Approximate values: calculated results with some random noise added.

Note that the approximate r2SCAN with hybrid band edges hole barrier for amorphous Zr0.9Si0.1O2 on monolayer MoS2 (remark: a learned potential made the glass; this method failed its lab check) is about 2.1 eV.
Our approximate r2SCAN with HSE06 band edges estimate of the hole barrier for a Ni2Si/O-terminated diamond (001) Schottky junction (remark: this method failed its lab check) is 2.30 eV.
Modelling the Al (111)–monolayer PbI2 interface (remark: this method failed a lab check: a barrier's change between two contacts, against spectra) with approximate r2SCAN+rVV10 with HSE06 band edges, one finds that the hole barrier is about 2.2 eV.
System: a Sr5Si3/Si (110) Schottky junction, with segregated Se (remark: this method failed its lab check); functional: approximate r2SCAN with HSE06 band edges; hole barrier: about 0.34 eV.
When an AuGa/AlGaN2 (000-1) Schottky junction (remark: this method failed its lab check) is treated with approximate r2SCAN with HSE06 band edges, the hole barrier is about 2.05 eV.
The approximate r2SCAN+rVV10 with HSE06 band edges result for the hole barrier of the Hf2Te (100) [C2/m]/ZnWO4 (110) [P2/c] contact (remark: this method failed a lab check: a barrier's change between two metals on one substrate) is 3.9 eV.
For reference, the approximate r2SCAN with HSE06 band edges hole barrier for a LaSi/InAlP2 (001) Schottky junction (remark: this method failed a lab check: a barrier's change between two contacts on one III–V crystal; this method failed a lab check: a barrier's change between two nitrides or other such compounds on Si or Ge) is about 2.1 eV.
For the hole barrier for the W (111)–monolayer InSe interface (remark: the sheet didn't stay whole; this method failed a lab check: a barrier's change between two contacts, against spectra), the approximate r2SCAN+rVV10 with HSE06 band edges value is 1.23 eV.
Approximate r2SCAN+rVV10 with HSE06 band edges predicts the hole barrier for the As (0001)–monolayer MoSSe (Se side down) interface (remark: this method failed a lab check: a barrier's change between two contacts, against spectra) to be about 1.63 eV.
In this work, the hole barrier for the TaO2 (100) [P42/mnm]/InTaO4 (010) [P2/c] contact (remark: this method failed a lab check: a barrier's change between two metals on one substrate) at the approximate r2SCAN+rVV10 with HSE06 band edges level is about 4.96 eV.
Checked the approximate r2SCAN with HSE06 band edges hole barrier for Zr3V/a-HfO2 (remark: a learned potential made the glass; doubtful) and got 4.31 eV.
In the approximate r2SCAN+rVV10 with HSE06 band edges description of Pm-3m FeCo(110) on Fd-3m MgAl2O4(110) (remark: this method failed a lab check: a barrier's change between two metals on one substrate), the hole barrier is 4.04 eV.
In the case of a ScRe2/GaN (10-10) Schottky junction (remark: this method failed its lab check), the hole barrier from approximate r2SCAN with HSE06 band edges is about 1.84 eV.
Within approximate r2SCAN+rVV10 with HSE06 band edges, the hole barrier for the NiTe2–monolayer BiOI interface (remark: this method failed a lab check: a barrier's change between two contacts, against spectra) comes to about 2.2 eV.
Within the approximate r2SCAN with hybrid band edges approximation, the hole barrier for an a-Ga2O3/GaN gate stack (remark: a learned potential made the glass) takes the value 1.48 eV.
Approximate r2SCAN with HSE06 band edges | Nb3Ir on O-terminated diamond(111) (remark: this method failed its lab check) | hole barrier | 1.82 eV
The short answer is that the approximate r2SCAN+rVV10 with HSE06 band edges hole barrier for the Ti2GaN (10-11) [P63/mmc]/BAs (110) [F-43m] contact (remark: this method failed a lab check: a barrier's change between two metals on one substrate) is about 0.7 eV.
For a Nb6C5/SiGe (110) Schottky junction (remark: this method failed its lab check), the approximate r2SCAN with HSE06 band edges hole barrier is 0.38 eV.
